Learned estimates of DFT results for possibly hypothetical materials (not simulated directly)

[ML-r2SCAN] trigonal BaSr3Mg8 intermetallic (P3m1): formation energy = -0.07 eV per atom
[ML-r2SCAN+U] triclinic Li5Mn2Nb10In3O30 (P1): formation energy = -2.60 eV per atom
[ML-r2SCAN] tetragonal TiCr2Pt9 intermetallic (P4/mmm): formation energy = -0.55 eV per atom
[ML-r2SCAN] RbNaIn4 (F-43m): formation energy = -0.18 eV per atom
[ML-r2SCAN] orthorhombic MnRh16Pt7 intermetallic (Cmmm): formation energy = -0.09 eV per atom
[ML-r2SCAN+rVV10] triclinic C16H26NiO2Mo4 (P-1): formation energy = -0.16 eV per atom
[ML-r2SCAN] orthorhombic SrSn5 intermetallic (Cmmm): formation energy = -0.16 eV per atom
[ML-r2SCAN+rVV10] orthorhombic H20C12NO4 (P2_12_12_1): formation energy = -0.32 eV per atom
[ML-r2SCAN] Al5BiP4 (Cm): formation energy = -0.55 eV per atom
[ML-r2SCAN+rVV10] tetragonal K2PbCdSe4 (potassium lead cadmium selenide) (I-42m): formation energy = -0.88 eV per atom
[ML-r2SCAN] orthorhombic LiMg3P2H (Pnma): formation energy = -0.68 eV per atom
[ML-r2SCAN] triclinic Sr2Ti3Mn2SO4 (P1): formation energy = -2.20 eV per atom
[ML-HSE06+D3] tetragonal Al2TeSe2 (I4_1md): formation energy = -0.84 eV per atom
[ML-r2SCAN] orthorhombic Ca3ZnSn2 intermetallic (Pnma): formation energy = -0.65 eV per atom
[ML-r2SCAN+rVV10] Si6H10Cl4N2Pt (P21/c): formation energy = -0.53 eV per atom
[ML-r2SCAN] orthorhombic RuC3Ti4 (Pmmm): formation energy = -0.90 eV per atom